Surrogate-model predictions for known or invented materials (not calculations).

When monolayer GaSe on Ru(10-11) is calculated with ML-r2SCAN+rVV10 with HSE06 band edges (remark: this method failed a lab check), the barrier height ΦBn is 0.96 eV.

When monolayer MoSe2 on 1T-TaS2 is calculated with ML-r2SCAN+rVV10 with HSE06 band edges (remark: this method failed a lab check), the barrier height ΦBn is 1.27 eV.